Within ML-r2SCAN+rVV10 with HSE06 band edges, tetragonal InGaP2(100) [zincblende (110)] on a trigonal Si3N4(10-10) substrate is found to have a VBO (InGaP2 − Si3N4) of 1.31 eV.

the a-SiO2/a-HfO2 interface with Y–V oxide interlayer (cation ratio 75:25) was studied in ML-DFT-r2SCAN (remark: a learned potential made the glass; this method failed a lab check; the HfO2 is largely crystalline), where its change in threshold voltage equals -0.314 V.

Within ML-DD-RSH-CAM, a Ca_Ba center in Ba3In2O6 (I4/mmm) (remark: further charges may be stable) is found to have an acceptor level (0/1-) above Ev of 3.55 eV.

P-6m2 WC(10-10) on F-43m CdTe(100) was studied in ML-r2SCAN+rVV10 (remark: this method failed a lab check), where its work of separation equals 1.07 J/m².

the trigonal Zr5Te6(10-11)/cubic AlSb(110) interface was studied in ML-r2SCAN+rVV10 with HSE06 band edges (remark: this method failed a lab check), where its Ec − EF at the interface equals 0.88 eV.

A Cl_Se center in La10Se19 (P42/n) (Δμ at the growth limit of lowest defect ΔHf) was studied in ML-r2SCAN+rVV10 with HSE06 band edges (remark: further charges may be stable), where its defect formation energy E^f for a mid-gap Fermi level equals 0.25 eV.

Ra2Ru3O8 (C2/m) was studied in ML-DFT-r2SCAN, where its shear modulus equals 30.2 GPa.

Within ML-DD-RSH-CAM, interstitial H in Cu2WSe4 (I-42m) (remark: further charges may be stable) is found to have a donor level (1+/0) above Ev of 1.09 eV.

Ti3CoSi9Ni3P5 (I4/mmm) was studied in ML-DFT-r2SCAN, where its compression modulus equals 151 GPa.

Within ML-r2SCAN+rVV10 with HSE06 band edges, P-6m2 ZrTe(11-20) on R-3c InF3(0001) (remark: this method failed a lab check) is found to have an Ec − EF at the interface of 0.07 eV.

the VS2/α-In2Se3 monolayer (tetrahedral In down) junction was studied in ML-r2SCAN+rVV10 with HSE06 band edges (remark: this method failed a lab check), where its Ec − EF at the interface equals 1.28 eV.

Within ML-DFT-r2SCAN, AlGaSb2(110) contacted by Co is found to have an areal energy density of the interface of 1.51 J/m².